Compound & Symmetry & Functional & Remark & Result \\
\hline
ordered ReTe$_{0.5}$Se$_{1.5}$ & P-6m2, hexagonal & ML-r2SCAN+rVV10 & - & shear modulus 34 GPa \\
MgAlCrO$_{4}$ spinel & Imma, orthorhombic & ML-DFT (r2SCAN) & - & shear modulus 96 GPa \\
Eu1 Ga2 & Imma, orthorhombic & ML-DFT (r2SCAN) & - & estimated band gap 0.0 eV \\
As$_{14}$S$_{86}$ glass & - & an ML model of a learned potential & - & density 2.3 g/cm³ \\
ErH2 on InAlAs2(110) & - & ML-r2SCAN with HSE06 band edges & this method failed a lab check; 4f levels left out & electron barrier 0.3 eV \\
Mn2VS3 & R-3c & ML-r2SCAN+rVV10 & - & estimated band gap 1.1 eV \\
6H-SiC(000-1) covered by Lu$_{5}$Si$_{3}$ & - & ML-DFT (r2SCAN) & - & interface energy 1.7 J/m² \\
HfB$_{12}$(111)/PbSe(111) Schottky contact, coincidence cell 4 & - & ML-r2SCAN+rVV10 with HSE06 band edges & this method failed a lab check & electron barrier 0.1 eV \\
Ba$_{3}$As$_{14}$(001) on a Mg$_{2}$GeO$_{4}$(110) substrate & - & ML-r2SCAN+rVV10 with HSE06 band edges & - & valence offset (film less substrate) 2.8 eV \\
crystalline Ni$_{3}$TaC$_{4}$/a-HfO$_{2}$ stack & - & ML-DFT (r2SCAN) & a learned potential made the glass & unrelaxed work of separation 1.7 J/m² \\
β-(Al$_{x}$Ga$_{1-x}$)$_{2}$O$_{3}$ (x = 0.375)/β-(Al$_{x}$Ga$_{1-x}$)$_{2}$O$_{3}$ (x = 0.625) interface, (−201) orientation, at the in-plane lattice constant of β-AlIn$_{0.5}$Ga$_{0.5}$O$_{3}$ & - & an ML model of a dielectric-dependent hybrid+SOC & this method failed a lab check & electron barrier from the first layer into the second 0.4 eV \\
CuS(0001)/SrS(100) Schottky contact, coincidence cell 2 & - & ML-r2SCAN+rVV10 with HSE06 band edges & this method failed a lab check & electron barrier 1.3 eV \\